ML estimates for known or invented materials (not simulated directly):

* Ta₂NbZn₆In₃O₁₈ (P1̄): ML-DFT-r2SCAN (remark: without LO-TO splitting) top optical phonon 806 cm⁻¹
* Cs₂RbYbCl₆ (Fm3̄m): ML-r2SCAN+rVV10 (remark: without LO-TO splitting) top optical phonon 278 cm⁻¹
* NdAsO₄ (Cc): ML-DFT-r2SCAN (remark: without LO-TO splitting) top optical phonon 876 cm⁻¹
* Ta₂CrCoN₃F₇ (P1): ML-DFT-r2SCAN (remark: without LO-TO splitting) top optical phonon 951 cm⁻¹
* Cs₂KIrF₆ (Fm3̄m): ML-DFT-r2SCAN (remark: without LO-TO splitting) top optical phonon 542 cm⁻¹
* Zr₂Mn₂CoSe₄S₄ (P3m1): ML-DFT-r2SCAN (remark: without LO-TO splitting) top optical phonon 342 cm⁻¹
* Bi₄B₂Se₄O₅ (Cmc2₁): ML-DFT-r2SCAN (remark: without LO-TO splitting) top optical phonon 1443 cm⁻¹
* HgIn₂Te₄ (I4̄): ML-DFT-r2SCAN (remark: without LO-TO splitting) top optical phonon 171 cm⁻¹
* MnC₁₂N₄H₈Se₂Cl₂ (P1̄): ML-r2SCAN+rVV10 (remark: without LO-TO splitting) top optical phonon 3235 cm⁻¹
* CaLaFeWO₆ (P1̄): ML-r2SCAN+U (remark: without LO-TO splitting) top optical phonon 757 cm⁻¹
* RbBa₄(TaO₄)₃ (P6₃): ML-r2SCAN0 (remark: without LO-TO splitting) top optical phonon 879 cm⁻¹
* SrMgAsH (P63): ML-DFT-r2SCAN (remark: without LO-TO splitting) top optical phonon 944 cm⁻¹
* Hf2TiZrO8 (I-4): ML-DFT-r2SCAN (remark: without LO-TO splitting) top optical phonon 756 cm⁻¹
* Sr₁₀(AsO₄)₆S (P3̄): ML-DFT-r2SCAN (remark: without LO-TO splitting) top optical phonon 891 cm⁻¹
* SrZr(AsO₄)₂ (Amm2): ML-DFT-r2SCAN (remark: without LO-TO splitting) top optical phonon 945 cm⁻¹
* BaGe₂F₆ (C2): ML-r2SCAN+rVV10 (remark: without LO-TO splitting) top optical phonon 556 cm⁻¹
* Zn₄As₂Se (P4̄m2): ML-r2SCAN+rVV10 (remark: without LO-TO splitting) top optical phonon 255 cm⁻¹
* La₃Cu₆Sb₄As₂ (I4/mmm): ML-DFT-r2SCAN (remark: without LO-TO splitting) top optical phonon 214 cm⁻¹
* BaCaS₂ (Pnma): ML-DFT-r2SCAN (remark: without LO-TO splitting) top optical phonon 313 cm⁻¹
* olivine-type Ca₂SiS₄: ML-DFT-HSE06 (remark: without LO-TO splitting) top optical phonon 549 cm⁻¹
* MgMn₄InB₁₂ (P6̄m2): ML-DFT-r2SCAN (remark: without LO-TO splitting) top optical phonon 970 cm⁻¹
* Si₂Se (Ama2): ML-DFT-r2SCAN (remark: without LO-TO splitting) top optical phonon 523 cm⁻¹
* Er₂Nb₂Cu₆Te₅S₆ (Cmm2): ML-DFT-r2SCAN (remark: without LO-TO splitting) top optical phonon 418 cm⁻¹
* Be₉Al₂Zn₄Se₁₂S₄ (P1̄): ML-r2SCAN+rVV10 (remark: without LO-TO splitting) top optical phonon 607 cm⁻¹